Estimates for ideal, clean interfaces

{"compound": "Nb2GaC(0001) (P63/mmc) deposited on YB12(111) (Fm-3m)", "method": "ML-predicted r2SCAN+rVV10", "work of interfacial separation [J/m^2]": 8.2}
{"compound": "P4/mmm NbIr(100) on Pm-3n V3Sb(110)", "method": "ML-predicted r2SCAN+rVV10", "work of interfacial separation [J/m^2]": 6.49}
{"compound": "I41/amd MoB(001) on Fddd TiSi2(111)", "method": "ML-predicted r2SCAN+rVV10", "work of interfacial separation [J/m^2]": 3.29}
{"compound": "TbMg(110) (Pm-3m) deposited on W2B(001) (I4/mcm)", "method": "ML-predicted r2SCAN+rVV10", "work of interfacial separation [J/m^2]": 3.49}
{"compound": "HfTe3(001) (P21/m) deposited on Pd(111) (Fm-3m)", "method": "ML-predicted r2SCAN+rVV10", "work of interfacial separation [J/m^2]": 1.86}
{"compound": "Cmcm SrSn(001) on C2/m In2Si2O7(010)", "method": "ML-predicted r2SCAN+rVV10", "remark": "this method failed a lab check: work of separation", "work of interfacial separation [J/m^2]": 2.05}
{"compound": "ZnTe(100) (F-43m) deposited on MgCl2(0001) (P-3m1)", "method": "ML-predicted r2SCAN+rVV10", "work of interfacial separation [J/m^2]": 0.17}
{"compound": "V(110)/IrO2(100) interface", "method": "ML-predicted r2SCAN+rVV10", "remark": "this method has passed no lab check, and failed one on pairs that react", "work of separation (WoS) [J/m^2]": 5.95}
{"compound": "Y5Ge3(10-10) (P63/mcm) deposited on BaAg2(112) (Imma)", "method": "ML-predicted r2SCAN+rVV10", "work of interfacial separation [J/m^2]": 1.63}
{"compound": "Fe(110) (Im-3m) deposited on MnPS3(001) (C2/m)", "method": "ML-predicted r2SCAN+rVV10", "remark": "this method failed a lab check: work of separation", "work of interfacial separation [J/m^2]": 1.74}
{"compound": "AgScO2(0001) (R-3m) deposited on Zn2PN3(100) (Cmc21)", "method": "ML-predicted r2SCAN+rVV10", "work of interfacial separation [J/m^2]": 1.65}
{"compound": "BaI2(100) (Pnma) deposited on SrMoO4(001) (I41/a)", "method": "ML-predicted r2SCAN+rVV10", "work of interfacial separation [J/m^2]": 0.45}